{"formula": "Ba1 La2 S4", "sg": "I-42d", "xc": "ML-r2SCAN+rVV10", "formation energy [eV/atom]": -2.54}
{"formula": "Al1 Y3", "sg": "Cmcm", "xc": "ML-r²SCAN", "formation energy [eV/atom]": -0.22}